ML-RPBE predicts that the (11-20) rhombohedral Ir3Hf4 surface (R3m) has an adsorption energy of OOH by RPBE of 1.56 eV.
ML-r²SCAN gives the (1 0 0) cubic Ti2NiS4 surface (Fd-3m) an adsorption energy of CH3 by r2SCAN of 0.71 eV.